Machine-learning estimates, not calculations

crystal  theory  remark  work of separation [J m-2]
P63/mmc Pt2Si3(10-10) on P63/mcm Sc5Ge3(10-10)  ML-predicted r2SCAN+rVV10  -  3.03
film of orthorhombic MgGeN2(120) on orthorhombic KCuO2(110)  ML-predicted r2SCAN+rVV10  -  1
film of hcp Os(10-10) on hcp Er(10-11)  ML-predicted r2SCAN+rVV10  -  4.54
Ca(111) on HfO2(001) (baddeleyite structure)  ML-predicted r2SCAN+rVV10  this method failed a lab check: a work of adhesion's change between two substrates  1.75
Pmmn Cu3Al(001) on I4/mmm In(101)  ML-predicted r2SCAN+rVV10  -  1.83
film of tetragonal AlInAs2(112) [zincblende (110)] on orthorhombic ScAlN2(010) [wurtzite (10-10)]  ML-predicted r2SCAN+rVV10  -  1.56
CuAu(101) on SiO2(111) (α-cristobalite type)  ML-predicted r2SCAN+rVV10  this method failed a lab check: a work of adhesion's change between two substrates  0.51
Pm-3m YbPd(111) on P-3m1 Ge2As2Te5(0001)  ML-predicted r2SCAN+rVV10  this method failed a lab check: work of separation  1.56
film of tetragonal Zr2Ni(101) on trigonal Ti6O(0001)  ML-predicted r2SCAN+rVV10  -  3.8
film of tetragonal NbP(001) on cubic Ca3BiN(100)  ML-predicted r2SCAN+rVV10  this method failed a lab check: work of separation  2.01
film of orthorhombic CaAg(111) on hexagonal NiAs(10-11)  ML-predicted r2SCAN+rVV10  -  2.1
film of monoclinic HgCdO2(11-1) on monoclinic MgV2O6(001)  ML-predicted r2SCAN+rVV10  -  0.88